Estimates for ideal, clean interfaces

| Crystal | Functional | Remark | Work of separation [J/m²] |
|---|---|---|---|
| cubic NbC(100) grown on hexagonal Tc(10-11) | surrogate r2SCAN+rVV10 | - | 3.98 |
| P63mc Ru7B3(10-10) on I4/mmm ZrH2(101) | surrogate r2SCAN+rVV10 | - | 3.62 |
| P4/nmm PrOBr(001) on P63/mmc SrIn2P2(0001) | surrogate r2SCAN+rVV10 | - | 0.45 |
| cubic CaO(100) grown on cubic Li3Sb(110) | surrogate r2SCAN+rVV10 | - | 0.6 |
| C15 MgCu2(100) grown on β-W(100) | surrogate r2SCAN+rVV10 | - | 4.36 |
| orthorhombic IrSi(101) grown on orthorhombic Nb5B6(010) | surrogate r2SCAN+rVV10 | - | 4.38 |
| orthorhombic YGe3(001) grown on cubic YN(100) | surrogate r2SCAN+rVV10 | this method failed a lab check: work of separation | 1.18 |
| P-3m1 La2O3(01-11) on F-43m GaAs(111)A | surrogate r2SCAN+rVV10 | - | 1.06 |
| hexagonal Ti2AlC(0001) grown on B2 ErMg(110) | surrogate r2SCAN+rVV10 | - | 2.99 |
| hexagonal Mo2GaC(0001) grown on fluorite CaF2(110) | surrogate r2SCAN+rVV10 | this method failed a lab check: work of separation | 0.94 |
| I4/m Ti4O5(100) on I-42d MgSiAs2(110) | surrogate r2SCAN+rVV10 | this method failed a lab check: work of separation | 1.4 |
| tetragonal NbAs(001) grown on hcp Lu(0001) | surrogate r2SCAN+rVV10 | - | 4.02 |
| Pm-3m BaMoO3(100) on Pnma NdScO3(101) | surrogate r2SCAN+rVV10 | this method failed a lab check: work of separation | 2.45 |
| I4/mcm Mo5Si3(100) on P4/nmm LiOH(001) | surrogate r2SCAN+rVV10 | this method failed a lab check: work of separation | 0.81 |
| orthorhombic ZrTe5(010) grown on fcc Al(110) | surrogate r2SCAN+rVV10 | - | 0.53 |
| α-MoGe2(101) grown on orthorhombic Ge2ON2(110) | surrogate r2SCAN+rVV10 | this method failed a lab check: work of separation | 1.86 |
| C15 ZrW2(111) grown on β-Ta2N(11-2-1) | surrogate r2SCAN+rVV10 | - | 5.33 |
| I41/amd Mo2N(001) on P4/mmm Sr2Nb5O9(001) | surrogate r2SCAN+rVV10 | - | 2.91 |
| hexagonal WC(10-10) grown on cubic TiC(100) | surrogate r2SCAN+rVV10 | - | 3.15 |
| rhombohedral Ni3S2(10-11) grown on hexagonal NbSe2(0001) | surrogate r2SCAN+rVV10 | - | 0.63 |
| tetragonal Rb2CaH4(001) grown on tetragonal Sr2ZnN2(001) | surrogate r2SCAN+rVV10 | - | 0.25 |
| P21/m Ir4Si5(10-1) on R-3 BaSnF6(11-20) | surrogate r2SCAN+rVV10 | this method failed a lab check: work of separation | 0.51 |
| tetragonal TaMoN(001) grown on hexagonal NbAu2(10-11) | surrogate r2SCAN+rVV10 | - | 2.06 |
| bcc Na(100) grown on orthorhombic K2PtS2(011) | surrogate r2SCAN+rVV10 | this method failed a lab check: work of separation | 0.35 |